Machine-learning estimates, not calculations

Q: What does ML-r2SCAN+rVV10 give for half-Heusler ZrCoBi(110) covered by pyrite-type PdAs2(110) (remark: this method failed a lab check: work of separation)?
A: The ideal work of separation is 2.41 J m⁻².

Task: estimate the ML-r2SCAN+rVV10 result for fcc Pt(111) covered by A15 Nb3Te(111).
Answer: ideal work of separation 5.08 J m⁻²

Task: estimate the ML-r2SCAN+rVV10 result for rock-salt TbN(100) covered by cubic ScAl3(110) (remark: this method failed a lab check: work of separation).
Answer: ideal work of separation 1.7 J m⁻²

Task: estimate the ML-r2SCAN+rVV10 result for chalcopyrite MgGeP2(001) covered by perovskite KMgH3(100).
Answer: ideal work of separation 1.37 J m⁻²

Task: estimate the ML-r2SCAN+rVV10 result for P4mm BaTiO3(100) on Pca21 CoAsS(010).
Answer: ideal work of separation 0.75 J m⁻²

Task: estimate the ML-r2SCAN+rVV10 result for P-3m1 Ag2F(01-11) on Fm-3m Ni(100).
Answer: ideal work of separation 2.25 J m⁻²

Task: estimate the ML-r2SCAN+rVV10 result for γ-AgI(110) covered by bcc W(100) (remark: this method failed a lab check: work of separation).
Answer: ideal work of separation 1.83 J m⁻²

Task: estimate the ML-r2SCAN+rVV10 result for cubic MgAl2O4(100) covered by tetragonal BaNb4O6(100) (remark: this method failed a lab check: work of separation).
Answer: ideal work of separation 2.09 J m⁻²

Task: estimate the ML-r2SCAN+rVV10 result for hexagonal Nb2AlC(0001) covered by tetragonal Ir3Si(001).
Answer: ideal work of separation 6.74 J m⁻²

Task: estimate the ML-r2SCAN+rVV10 result for cubic Ba2MgWO6(110) covered by rhombohedral NiS(02-21) (remark: this method failed a lab check: work of separation).
Answer: ideal work of separation 0.67 J m⁻²

Q: What does ML-r2SCAN+rVV10 give for hexagonal NbB2(0001) covered by cubic ScB12(111)?
A: The ideal work of separation is 7.78 J m⁻².

Task: estimate the ML-r2SCAN+rVV10 result for trigonal Ag2F(01-11) covered by Td-WTe2(001).
Answer: ideal work of separation 0.71 J m⁻²

Q: What does ML-r2SCAN+rVV10 give for bcc W(110) covered by orthorhombic YSi(010)?
A: The ideal work of separation is 2.56 J m⁻².

Task: estimate the ML-r2SCAN+rVV10 result for tetragonal ZrS(001) covered by tetragonal TiSb2(101).
Answer: ideal work of separation 0.71 J m⁻²

Task: estimate the ML-r2SCAN+rVV10 result for P-31c Ti6O(0001) on I-4 Ni3P(101).
Answer: ideal work of separation 4.83 J m⁻²

Task: estimate the ML-r2SCAN+rVV10 result for TaC(001) with a La(111) overlayer (remark: this method has passed no lab check, and failed one on pairs that react).
Answer: ideal work of separation 2.52 J m⁻²

Task: estimate the ML-r2SCAN+rVV10 result for orthorhombic Ru2Si(001) covered by tetragonal TiGa3(112).
Answer: ideal work of separation 3.66 J m⁻²

Q: What does ML-r2SCAN+rVV10 give for tetragonal ZnP2(001) covered by hexagonal Mo2GaC(0001) (remark: this method failed a lab check: work of separation)?
A: The ideal work of separation is 2.78 J m⁻².

Task: estimate the ML-r2SCAN+rVV10 result for monoclinic Pd7Se2(001) covered by tetragonal Hf5Te4(110).
Answer: ideal work of separation 1.92 J m⁻²

Q: What does ML-r2SCAN+rVV10 give for rhombohedral Al2O3(01-12) covered by rhombohedral Ga2O3(01-12)?
A: The ideal work of separation is 3.98 J m⁻².

Task: estimate the ML-r2SCAN+rVV10 result for Cu(001) on B-ended MoB2(0001) (rhombohedral MoB2 structure) (remark: this method has passed no lab check, and failed one on pairs that react).
Answer: ideal work of separation 3.41 J m⁻²

Task: estimate the ML-r2SCAN+rVV10 result for P4/nmm AgLaOS(001) on R-3m Ba2NF(10-14).
Answer: ideal work of separation 1.6 J m⁻²

Task: estimate the ML-r2SCAN+rVV10 result for Mo-terminated Mo2B(001) with an Ir(111) overlayer (remark: this method has passed no lab check, and failed one on pairs that react).
Answer: ideal work of separation 5.82 J m⁻²

Task: estimate the ML-r2SCAN+rVV10 result for cubic Nb3Al2C(100) covered by tetragonal Zr9S2(001).
Answer: ideal work of separation 4.11 J m⁻²

Task: estimate the ML-r2SCAN+rVV10 result for trigonal CaI2(0001) covered by rhombohedral CrCl3(0001).
Answer: ideal work of separation 0.18 J m⁻²

Task: estimate the ML-r2SCAN+rVV10 result for hexagonal Tc(0001) covered by bcc Ta(110).
Answer: ideal work of separation 5.29 J m⁻²

Q: What does ML-r2SCAN+rVV10 give for hexagonal NbB2(0001) covered by orthorhombic Ir2Si(001)?
A: The ideal work of separation is 5.42 J m⁻².

Task: estimate the ML-r2SCAN+rVV10 result for cubic C(110) covered by monoclinic InTaO4(010).
Answer: ideal work of separation 2.25 J m⁻²

Q: What does ML-r2SCAN+rVV10 give for fcc Pb(110) covered by tetragonal TiAl3(112)?
A: The ideal work of separation is 1.42 J m⁻².

Q: What does ML-r2SCAN+rVV10 give for P63mc CdSe(11-20) on Fm-3m BaS(100)?
A: The ideal work of separation is 0.4 J m⁻².

Task: estimate the ML-r2SCAN+rVV10 result for P6/mmm TaB2(10-12) on F-43m ScPtSb(110) (remark: this method failed a lab check: work of separation).
Answer: ideal work of separation 2.93 J m⁻²

Task: estimate the ML-r2SCAN+rVV10 result for C2/c Cu6Sn5(001) on Pm-3m CuAu3(110).
Answer: ideal work of separation 2.43 J m⁻²